Properties predicted by machine learning for known or invented materials (not calculations)

According to ML-r²SCAN+rVV10, defect chalcopyrite Al2HgTe4 (at 300 K) has a lattice thermal conductivity of 1.86 W/m-K. According to ML-r²SCAN+rVV10, K2Gd3TlTe6 (R-3m) (at 300 K) has a lattice thermal conductivity of 1.37 W/m-K. At the ML-r²SCAN+U level, WGaF6 (R-3) (at 300 K) shows a lattice thermal conductivity of 8.1 W/m-K. At the ML-r²SCAN+rVV10 level, GeN (P-1) (at 300 K) shows a lattice thermal conductivity of 30.4 W/m-K. According to ML-r²SCAN+U, BiNi2BV2O10 (P2_1/m) (at 300 K) has a lattice thermal conductivity of 3.38 W/m-K. At the ML-r2SCAN meta-GGA level, strontium metaniobate (SrNb2O6) (Pbcn) (at 300 K) shows a lattice thermal conductivity of 3.26 W/m-K. According to ML-r2SCAN meta-GGA, GdHoS2Se (P21/m) (at 300 K) has a lattice thermal conductivity of 3.12 W/m-K. According to ML-r²SCAN+U, NiCrS2O8 (P-3) (at 300 K) has a lattice thermal conductivity of 4.6 W/m-K.